Neural-network predictions for materials that may not exist:

Compound  Method  Remark  n-type SBH [eV]
hexagonal Ru (0001) on cubic Rb2S (111)  ML-r2SCAN+rVV10 with HSE06 band edges  this method failed a lab check  0.9